| crystal | symmetry | theory | largest principal plasma frequency [eV] |
|---|---|---|---|
| InMgY3 | Cmcm, no. 63 | ML-DFT-r2SCAN | 2.27 |
| Ga16Ho4IrOs3Rh3 | P4mm, no. 99 | ML-DFT-r2SCAN | 3.48 |
| PuSb3 | P63/mmc, no. 194 | ML-DFT-r2SCAN | 3.44 |
| Ca3Lu2Cu | P321 | ML-DFT-r2SCAN | 2.25 |
| HfPd9Sn2 | P4/mmm, no. 123 | ML-DFT-r2SCAN | 2.83 |
| Au12GaMgZn10 | Cm, no. 8 | ML-DFT-r2SCAN | 6.95 |
| LaNi4Ge6 | I-42m | ML-DFT-r2SCAN | 4.00 |
| Ru3V2Zr | P4/mmm, no. 123 | ML-DFT-r2SCAN | 4.38 |
| S3Sn3Tl4Y2 | Imma, no. 74 | ML-r2SCAN+rVV10 | 3.77 |
| Ba2Ga10Mn5Ni4Sc2 | R3m, no. 160 | ML-DFT-r2SCAN | 2.95 |
| Sr3Zr7 | C2/m | ML-DFT-r2SCAN | 2.52 |
| Ag4Au10Ba12Ga5Mg9 | Pmm2, no. 25 | ML-DFT-r2SCAN | 3.17 |
| AuNNi4 | C2/c, no. 15 | ML-DFT-r2SCAN | 3.06 |
| BaF12Mn6O5V | C2/c, no. 15 | ML-r2SCAN+U | 0.61 |
| CaMg2In | P4/nmm | ML-DFT-r2SCAN | 4.89 |
| CeP2Tc4 | P42/mnm, no. 136 | ML-DFT-r2SCAN | 3.48 |
| Y2Ni2AsP | P-6m2 | ML-DFT-r2SCAN | 3.68 |
| CeMg4Ga5Pd3 | P3m1 | ML-DFT-r2SCAN | 4.78 |
| B2CNi2Th | I4/mmm, no. 139 | ML-DFT-r2SCAN | 5.52 |
| GeSc14Ta | P4/mmm, no. 123 | ML-DFT-r2SCAN | 1.72 |
| Au4Mg2Pd3 | C2/m, no. 12 | ML-DFT-r2SCAN | 6.54 |
| B2Ba3Pd6Pt | R-3m, no. 166 | ML-DFT-r2SCAN | 2.89 |
| FePtVZn | Imm2, no. 44 | ML-DFT-r2SCAN | 3.45 |
| Al4BaRh | Pmma, no. 51 | ML-DFT-r2SCAN | 4.24 |